At the ML-r2SCAN and r2SCAN+rVV10 level, Al2MgSiN4 [Pnma] shows an optical birefringence of 0.039.
At the ML-r2SCAN+rVV10 level, amorphous Si53P47 oxynitride with 50% N (remark: a learned potential made the glass) shows an average cation CN of 4.01.
According to ML-DFT-r2SCAN, Mg3AuRh4Ba2 [P-4m2] has a N(EF) including spin-orbit coupling of 0.502 per eV per atom.
According to ML-r2SCAN shifted to the HSE06 gap with spin–orbit coupling, Cs2K2HgSb2 [Fdd2] has a birefringence Δn at 589 nm of 1.36.
At the ML-r2SCAN+rVV10 level, Pnma IrSi(010) on P63/mmc Al5C3N(0001) shows a d_min (film–substrate) of 2.10 Å.
According to ML-DFT-r2SCAN, GaCuNiMg [F-43m] has an rms Fermi velocity ⟨v_F²⟩^(1/2) of 9.4 ×10⁵ m/s.
At the ML-r2SCAN+rVV10 level, CdBaGeSe4 [Ama2] (temperature: 300 K) shows a frequency below which phonons contribute 90% of κL of 69.4 cm-1.
According to ML-r2SCAN+rVV10 with HSE06 band edges, Au(110) [Fm-3m] deposited on ZnTe(111)B [F-43m], lattice match 3 (remark: this method failed a lab check) has a Schottky barrier to the valence band of 0.61 eV.
At the ML-r2SCAN+rVV10 shifted to the HSE06 gap level, Li3InSe3 [P-1] shows a photon energy hν at the 10 per micron onset of direct absorption of 3.65 eV.
At the ML-DFT-r2SCAN level, AgPtTa6 [Pm-3] shows a mass per unit volume of 16.7 g/cm^3.
According to ML-DFT-r2SCAN, Cu2Mn3Ni [R-3m] has an electrical resistivity times electron mean free path (ρ·λ) for transport along the best axis of 13.4 ×10⁻¹⁶ Ω m².
According to ML-DFT-r2SCAN, Mg8AgZn2 [Immm] has a volume per atom of 20.0 Å3/atom.
According to ML-r2SCAN+rVV10 with HSE06 band edges, a CdS(100) [F-43m]/LiZnP(110) [F-43m] stack, lattice match 2 has a conduction band offset Ec(CdS) − Ec(LiZnP) of -1.20 eV.
According to ML-DFT-r2SCAN, Mg3CuAu2 [P-3m1] has an imaginary part of the dielectric constant due to interband transitions at 2 eV of 15.7.
According to ML-DFT-r2SCAN, Th10AsCS10 [Pm] has a C_abs/V of a small sphere in water (400–700 nm) of 24.0 μm²/μm³.
According to ML-r2SCAN+rVV10, BaZrO3(100) [Pm-3m]/NdGaO3(100) [Pnma] has a d_min (film–substrate) of 2.03 Å.